Estimated by a model fitted to DFT

compound  functional  work per unit area to separate the interface into two free surfaces [J m⁻²]
I4/mcm Fe2B(001) on P21/m NbSe3(001)  ML-predicted r²SCAN+rVV10  2.18
Pnma MoO3(100) on I4/mmm KrF2(101)  ML-predicted r²SCAN+rVV10  0.14
Cmcm LaRh(010) on Pm-3m TiIr3(110)  ML-predicted r²SCAN+rVV10  3.59
hexagonal Ti2AlC(0001) on a Chevrel-phase Mo3Te4(10-11) substrate  ML-predicted r²SCAN+rVV10  2.64